{"formula": "BaIn2", "sg": "P-62m", "xc": "ML-DFT-r2SCAN", "daylight transmittance of a 10 nm film [%]": 18.6}